Estimates, from a fitted model

# ML-estimated C12 [GPa]; ML-estimated bulk modulus K [GPa]; ML-estimated volume per atom [Å³]; ML-estimated melting temperature [kelvin]; ML-estimated Debye temperature [K]
Ba₂Na₂LiTbF₁₀ is 35.9 57 14.21 1131 334